Surrogate-model predictions

crystal; theory; remark; work per unit area to separate the interface into two free surfaces [J m-2]
InTe (111)/hexagonal MoS2 (0001) junction; surrogate r2SCAN+rVV10; this method failed a lab check: work of separation; 0.37
ScGe2 (010)/SrTiO3 (110) junction; surrogate r2SCAN+rVV10; this method failed a lab check: work of separation; 1.49
P63/mcm Sc5Si3(10-10) on P-6m2 MoP(0001); surrogate r2SCAN+rVV10; -; 4.38
Ni3Sn4 (001)/ZnCl2 (010) junction; surrogate r2SCAN+rVV10; this method failed a lab check: work of separation; 0.74